To the reader: each result here is what a machine-learned model estimates the named functional would give, not a calculation or measurement. Some random noise has been added.

If ML-predicted HSE06 is used for the Ru-F pair (Ru_Ge–F_i) in zinc blende SiGe (atomically ordered alloy), the resulting binding energy (positive if they attract) (between neutral defects) is about 0.7 eV.
For a rhenium–palladium defect pair (Re(Si)–Pd(i)) in Si, the complex binding energy for neutral defects (energy released on pairing) expected from ML-predicted HSE06 is 2.0 eV.
We consider a substitutional strontium dopant next to the zinc interstitial (Sr(Ge)–Znᵢ) in Ge, for which the ML-predicted HSE06 binding energy (positive if they attract) (between neutral defects) is 2.8 eV.
Checked the ML-predicted HSE06 incremental interstitial binding energy for a vacancy decorated with two In on adjacent substitutional sites in diamond-cubic Ge (Fd-3m) after capturing the Nb_i defect (remark: all defects neutral) and got 1.9 eV.
For ruthenium at an interstitial site attached to the vacancy-dopant cluster Mg2V in diamond-cubic Ge (remark: all defects neutral), the interstitial-to-cluster binding energy expected from ML-predicted HSE06 is about 2.4 eV.
With the ML-predicted HSE06 functional, the binding energy (positive if they attract) (between neutral defects) for N on Si's site next to interstitial Pd in zinc-blende SiGe (F-43m, an ordered alloy) works out to 1.4 eV.
The value we adopt for the ML-predicted HSE06 binding energy (positive if they attract) (between neutral defects) of W at an interstitial site paired with W at an interstitial site in zincblende Si0.5Ge0.5 (an ordered alloy) is 1.2 eV.
Q: What is the ML-predicted HSE06 binding energy Eb for neutral defects (> 0 is attractive) for Au on Si's site next to W on Si's site in diamond cubic Si (Fd-3m)? A: 0.15 eV.
The ML-predicted HSE06 incremental binding energy (separate cluster and interstitial minus the combined complex, all neutral) for cobalt at an interstitial site held at a single BiV defect in diamond-cubic Ge (Fd-3m) is 2.53 eV.
ML-predicted HSE06 predicts the pair binding energy (positive if bound) for neutral pair from neutral constituents for Au on the Si site neighboring an interstitial vanadium atom in zincblende SiGe (an ordered alloy) to be about 1.7 eV.
Evaluating the interstitial detachment energy (cost of moving the added interstitial far from the cluster, all species neutral) for a single chromium interstitial trapped by a cluster of two S substituted next to a vacancy in diamond cubic Si with ML-predicted HSE06 gives 1.6 eV.
When the sulfur interstitial attached to a vacant site bordered by three B in substitutional positions in α-germanium is treated with ML-predicted HSE06, the interstitial binding energy (relative to the existing neutral cluster and a distant neutral interstitial, positive if bound) is about 4.38 eV.
Next is interstitial Cr next to interstitial Zr in diamond-cubic Ge (Fd-3m), where ML-predicted HSE06 puts the binding energy Eb (positive if bound) for neutral pair from neutral constituents at 1.8 eV.
If you need the binding energy (positive if they attract) (between neutral defects) for a complex of bromine on a lattice site and chlorine on a lattice site (Br$_{Ge}$–Cl$_{Ge}$) in Ge (germanium), ML-predicted HSE06 gives 2.34 eV.
For Au on Si's site next to Sc on Si's site in diamond cubic Si (Fd-3m), we find the ML-predicted HSE06 binding energy of the complex (energy cost of separating the pair) for neutral pair from neutral constituents to be about 1.8 eV.
Turning to the nitrogen-ruthenium pair (Nᵢ–Ru_Si) in zincblende Si₀.₅Ge₀.₅ (an ordered alloy), the ML-predicted HSE06 binding energy (positive if they attract) (between neutral defects) amounts to 1.0 eV.
Within the ML-predicted HSE06 approximation, the incremental binding energy (separate cluster and interstitial minus the combined complex, all neutral) for an extra manganese atom between lattice sites bound to the vacancy-dopant cluster Se3V in diamond-cubic Ge (Fd-3m) takes the value about 2.28 eV.
In the ML-predicted HSE06 description of an extra nickel atom between lattice sites added to a single P3V defect in diamond cubic Si (Fd-3m), the trapping energy (energy released when the neutral cluster binds one more neutral interstitial) is 3.2 eV.
